At the ML-r2SCAN meta-GGA level, MnCo2Rh6 [P42/mmc] shows a Drude plasma frequency of 4.56 eV.
According to ML-r2SCAN with hybrid band edges, a film of amorphous Al$_{0.7}$Zr$_{0.3}$O$_{1.65}$ on Ge (remark: a learned potential made the glass; this method failed a lab check) has a band offset CBM(Al$_{0.7}$Zr$_{0.3}$O$_{1.65}$) − CBM(Ge) of 2.71 eV.
At the ML-r2SCAN meta-GGA level, a-(SiO$_2$)$_{0.67}$(TiO$_2$)$_{0.33}$ (remark: a learned potential made the glass) shows an estimated energy gap including band tails of 3.46 eV.
According to ML-r2SCAN meta-GGA, Lu1 Nd1 O6 Sc2 [Ibca, orthorhombic] has an effective mass (holes) of 3.7 mₑ.
According to ML-r2SCAN meta-GGA, a-(TeO$_2$)$_{0.73}$(HfO$_2$)$_{0.27}$ (remark: a learned potential made the glass) has a static dielectric constant of 17.9.
At the ML-r2SCAN with HSE06 band edges level, Ti on Mg's site in MgAl2O4 [Fd-3m] (remark: further charges may be stable) shows a (1+/0) thermodynamic transition level above the valence band edge of 5.69 eV.
According to ML-DD-RSH-CAM, the point defect V$_\text{S}$ in Hf1 S4 W1 [Cmm2, orthorhombic] (remark: further charges may be stable) has a (0/1-) thermodynamic transition level above the valence band edge of 1.14 eV.
According to ML-HSE06 hybrid DFT, the (01-12) surface of MnTiO3 [R-3] (from the bulk band edges) has a valence band maximum below the vacuum level of 5.84 eV.
At the ML-r2SCAN meta-GGA level, In1 S4 Sc1 Zn1 [Imma, orthorhombic] (remark: without LO-TO splitting) shows a highest phonon wavenumber at q = 0 (without LO–TO splitting) of 370 cm-1.
According to ML-r2SCAN meta-GGA, a-(SiO$_2$)$_{0.699}$(GeO$_2$)$_{0.226}$(B$_2$O$_3$)$_{0.075}$ (remark: a learned potential made the glass) has a static dielectric constant of 4.06.
According to ML-r2SCAN meta-GGA, amorphous Fe$_{47}$Co$_{23}$B$_{30}$ alloy (remark: a learned potential made the glass; the modulus is about 15% above a fully relaxed glass's) has a Young's modulus E of 203 GPa.
At the ML-r2SCAN+rVV10 level, C12H10O2ReSe2 [P2_1/c] shows a G of 5.4 GPa.
According to ML-HSE06 hybrid DFT, Ag2 B2 O6 Ti1 [C2/m, monoclinic] has an estimated band gap of 2.88 eV.
According to ML-HSE06 hybrid DFT, Hg1 La7 [P-4m2, tetragonal] has an estimated band gap of 0.00 eV.
At the ML-r2SCAN+rVV10 level, amorphous Ge21Ga15Te64 (remark: a learned potential made the glass) shows a formation energy E$_f$ of -0.07 eV atom⁻¹.
According to ML-r2SCAN+rVV10, C$_2$H$_{12}$F$_6$N$_6$Hf [P-1, triclinic] has a ΔE$_f$ of -1.27 eV atom⁻¹.
According to ML-r2SCAN+rVV10, Cd1 Fe2 Se3 Te4 Zn3 [P-43m, cubic] has a direction-averaged phonon thermal conductivity of the isotopically pure crystal at 300 K from the Boltzmann transport equation with r2SCAN of 4.8 W/m·K.
According to ML-r2SCAN meta-GGA, a-Ge$_{28}$Sb$_{13}$Te$_{25}$Se$_{34}$ (remark: a learned potential made the glass) has a static dielectric constant of 22.1.
At the ML-r2SCAN+rVV10 level, bilayer GeO2 (remark: this method failed a lab check) shows a W$_{sep}$ of 0.398 J/m^2.
According to an ML model of a dielectric-dependent hybrid with spin–orbit coupling, CaHfO3/SrHfO3 on SrTiO3(001) (remark: this method failed a lab check) has a band offset CBM(SrHfO$_3$) − CBM(CaHfO$_3$) of -0.45 eV.
According to ML-r2SCAN+rVV10, a-(Y$_2$O$_3$)$_{0.274}$(Al$_2$O$_3$)$_{0.234}$(ZrO$_2$)$_{0.387}$(B$_2$O$_3$)$_{0.105}$ (remark: a learned potential made the glass) has a formation energy E$_f$ of -3.49 eV atom⁻¹.
According to ML-r2SCAN meta-GGA, the point defect V$_\text{Sn}^{0}$ in Mn2 Pd6 Sn1 [P-1, triclinic] (Sn-rich) has a formation energy E$_f$ of 2.50 eV.
According to ML-r2SCAN meta-GGA, Ga3 In1 Se4 [P3m1, trigonal] has an ε$_∞$ of 7.03.
According to ML-r2SCAN+rVV10, hexagonal ZnO (0001)B deposited on cubic PtAs$_2$ (110) (remark: this method failed a lab check) has an ideal work of separation of 1.44 J/m^2.
At the ML-HSE06 with spin–orbit coupling level, Hg0.0625Cd0.9375S0.25Se0.75/AlAs0.3125P0.6875 on GaAs(001) (remark: this method failed a lab check) shows a band offset CBM(AlAs$_{0.3125}$P$_{0.6875}$) − CBM(Hg$_{0.0625}$Cd$_{0.9375}$S$_{0.25}$Se$_{0.75}$) of 0.67 eV.
According to ML-r2SCAN+rVV10, cubic HoHg (110) deposited on cubic YNiBi (110) (remark: this method failed a lab check) has an ideal work of separation of 2.00 J/m^2.
According to ML-r2SCAN+rVV10 with HSE06 band edges, tetragonal Ca$_4$Sb$_2$O (001) covered by cubic Pt (100) (remark: this method failed a lab check) has an electron injection barrier of 0.44 eV.
According to ML-GW (G0W0 from r2SCAN), Sr3Mg6Zn6Sb10As8 [P-1] has an estimated band gap of 0.86 eV.
According to ML-r2SCAN meta-GGA, the (121) face of O1 Sn1 Ti3 [Pnma, orthorhombic] has an electron work function of 3.93 eV.
According to ML-r2SCAN meta-GGA, the (110) face of Al2 Ni1 O1 [I-4m2, tetragonal] has a γ$_{surf}$ of 0.95 J/m^2.
At the ML-r2SCAN+rVV10 level, the (10-2) face of La1 Sb3 Te6 [P2$_1$/m, monoclinic] shows a γ$_{surf}$ of 0.27 J/m^2.
At the ML-r2SCAN meta-GGA level, the amorphous SiO$_2$/HfO$_2$ interface modified by an oxide layer of 75 at.% Sc and 25 at.% W on a cation basis (remark: a learned potential made the glass; this method failed a lab check; the HfO2 is largely crystalline) shows a threshold voltage shift of -0.123 V.